Estimates for ideal, clean interfaces

Calculations on a film of antifluorite Na₂Te(111) on monoclinic Ba₂Bi₂O₅(101̄) with surrogate r2SCAN+rVV10 yield an ideal work of separation of 0.49 J/m^2.
Calculations on Ir(111) on MoSi2(101) (molybdenum disilicide structure) with surrogate r2SCAN+rVV10 (remark: this method has passed no lab check, and failed one on pairs that react) yield an ideal work of separation of 4.46 J/m^2.